# Output of a DFT surrogate for real and hypothetical materials

ML-DFT-r2SCAN predicts that the (210) surface of SmScCa2O5 in C2 has a surface energy of 1.1 J/m².
ML-DFT-r2SCAN gives the (001) BaMgGe surface in P4/nmm a surface energy of 0.3 J/m².
ML-DFT-r2SCAN gives the (331) ordered Lu<sub>2</sub>Zn<sub>0.5</sub>Cd<sub>0.5</sub>Se<sub>4</sub> surface in Fd-3m a surface energy of 0.6 J/m².
ML-DFT-r2SCAN predicts that the (101) VMnCo<sub>2</sub> surface in P4/mmm has a surface energy of 2.6 J/m².
ML-DFT-r2SCAN gives the (210) Hf<sub>6</sub>O surface in P222<sub>1</sub> a surface energy of 2.1 J/m².
ML-r2SCAN+rVV10 gives the (100) antiperovskite MgNi<sub>3</sub>C surface a surface energy of 2.0 J/m².
ML-DFT-r2SCAN gives the (0001) La<sub>2</sub>Mg<sub>3</sub>Al<sub>3</sub>AgGe<sub>7</sub> surface in P-62m a surface energy of 0.7 J/m².
ML-DFT-r2SCAN gives the (111) surface of Tm2Ni2O7 in Fd-3m a surface energy of 1.6 J/m².
ML-r2SCAN+U predicts that the (20-21) surface of Cs2Ni2Si2O7 in P-31m has a surface energy of 0.5 J/m².
ML-DFT-r2SCAN predicts that the (221) CoNi<sub>3</sub> surface in Pm-3m has a surface energy of 2.5 J/m².
ML-DFT-r2SCAN predicts that the (100) Sr<sub>2</sub>FeIn<sub>3</sub>O<sub>8</sub> surface in P2<sub>1</sub> has a surface energy of 1.1 J/m².
ML-DFT-PBEsol gives the (110) surface of NbCrFeC in P4/nmm a surface energy of 2.6 J/m².